Learned estimates of DFT results for known or invented materials (not first-principles results)

ML-r2SCAN+rVV10 with HSE06 band edges predicts that an Ag(001)/BaWO4(101) stack has an electron injection barrier of 2.66 eV.
ML-r2SCAN+rVV10 with HSE06 band edges gives a CuPd(110)/Ti-terminated PbTiO3(100) stack an electron injection barrier of 1.11 eV.